# A fitted model's guesses for real and hypothetical materials (not simulated directly)

At the ML-r2SCAN level, Ba4Ca2Sc4P4O21 [R3m] shows a net moment of 0.000 μB/atom.